Predictions of a model fitted to DFT for materials that may not exist:

At the ML-r2SCAN+rVV10 level, C12H9ClN2O (P-1) shows a me* of 6.3 m0.

At the ML-DFT-r2SCAN level, the tetragonal MgTa3Fe4 (103) surface (I4/mmm) shows a surface energy γ of 2.60 J m-2.

According to ML-DFT-HSE06, rhombohedral In3AsS3 (R3m) has an estimated VBM–CBM gap of 1.35 eV.

According to ML-DFT-r2SCAN, the hexagonal CaZnSn (11-22) surface (P-6m2) has a workfunction of 3.70 eV.

According to ML-DFT-r2SCAN, Fe2Ni3Pd3C12N12 (Cmcm) has an estimated VBM–CBM gap of 1.08 eV.

At the ML-r2SCAN+rVV10 level, orthorhombic CaSbF5 (Cmcm) shows a shear modulus of elasticity of 26.6 GPa.

According to ML-r2SCAN+rVV10, melt-quenched amorphous 77.3ZrO2·17.8Nb2O5·4.9La2O3 (remark: a learned potential made the glass) has a Young's modulus of elasticity of 116 GPa.

At the ML-r2SCAN+rVV10 with HSE06 band edges level, R-3m KLaS2(10-14) on P-4m2 AlInAs2(100) [zincblende (110)] shows a VBM of KLaS2 relative to AlInAs2 of -1.73 eV.

According to ML-DFT-HSE06, the orthorhombic AgInS2 (100) surface (Pna21) (from the bulk band edges) has an IP of 6.56 eV.

According to ML-DFT-r2SCAN, La19Y2Sc3Mo3O45 (I222) has a r2SCAN-calculated ε_inf of 4.33.

At the ML-DFT-r2SCAN level, triclinic C44H26 (P-1) shows a shear modulus of elasticity of 6.9 GPa.

According to ML-DFT-r2SCAN, TiC on top of Si(111) has an interfacial energy γ of 0.82 J m-2.